A fitted model's guesses for possibly hypothetical materials (not calculations):

Compound & Space group & Case & Functional & Remark & Result \\
\hline
tetragonal Ti$_{12}$RhAl$_{3}$ (112) & P4/mmm, tetragonal & - & ML-r2SCAN & - & E$_{surf}$ 2.04 J/m^2 \\
InGaAs (In fraction 0.75)/In$_{0.375}$Al$_{0.625}$As$_{0.625}$P$_{0.375}$ heterostructure, coherently strained to (001)-oriented In$_{0.125}$Al$_{0.875}$As & - & - & ML-HSE06 + SOC & this method failed a lab check & CBO (In$_{0.375}$Al$_{0.625}$As$_{0.625}$P$_{0.375}$ − In$_{0.75}$Ga$_{0.25}$As) 0.86 eV \\
tetragonal LaZn$_{11}$Ni & P4mm, tetragonal & neutral nickel vacancy, Ni-rich chemical potentials & ML-r2SCAN & - & energy of formation 1.04 eV \\
a-SiO$_{2}$/(Pa,P)O$_{x}$/a-HfO$_{2}$ (Pa:P = 75:25 in the interlayer) & - & - & ML-r2SCAN & a learned potential made the glass; this method failed a lab check; the HfO2 is largely crystalline & threshold-voltage change (ΔV$_{TH}$) -0.322 V \\
hexagonal ordered Mg$_{2}$IrSi$_{0.5}$Ge$_{0.5}$ & P-6m2, hexagonal & - & ML-r2SCAN & - & estimated E$_{g}$ 0.00 eV \\
monoclinic La$_{8}$Y$_{2}$Mg & C2/m, monoclinic & - & ML-r2SCAN & - & plasma frequency 2.26 eV \\
amorphous Y$_{0.54}$Hf$_{0.2}$La$_{0.13}$Si$_{0.13}$O$_{1.665}$ & - & - & ML-r²SCAN with HSE06's shift & a learned potential made the glass; this method failed a lab check & estimated Tauc optical gap 5.59 eV \\
In$_{0.125}$Al$_{0.75}$Ga$_{0.125}$N/In$_{0.0625}$Al$_{0.8125}$Ga$_{0.125}$N heterostructure, coherently strained to (0001)-oriented AlN & - & - & ML-HSE06 + SOC & this method failed a lab check & VBO (In$_{0.125}$Al$_{0.75}$Ga$_{0.125}$N − In$_{0.0625}$Al$_{0.8125}$Ga$_{0.125}$N) 0.19 eV \\
monoclinic Ta$_{2}$Cr$_{4}$Ge$_{3}$O$_{21}$ (010) & P2/c, monoclinic & - & ML-r²SCAN+rVV10 & - & VBM depth below vacuum 7.23 eV \\
cubic BAs(110)/trigonal CaMg$_{2}$As$_{2}$(0001) & - & - & ML-r²SCAN+rVV10 with HSE06 band edges & - & VBO (BAs − CaMg$_{2}$As$_{2}$) -0.59 eV \\
amorphous In$_{15}$Se$_{85}$ & - & - & ML-r²SCAN+rVV10 & a learned potential made the glass & tensile modulus 17.8 GPa \\
triclinic C$_{11}$H$_{18}$N$_{4}$O$_{2}$S$_{2}$ & P-1, triclinic & neutral hydrogen vacancy, H-rich chemical potentials & ML-r2SCAN & - & energy of formation 1.73 eV \\